Formula  Space group  Case  Theory  Lattice contribution to thermal conductivity in the isotopically pure limit [W/mK]
AuSnAg2Al5BaS12  P21/c  at 300 kelvin  ML-r2SCAN+rVV10  0.50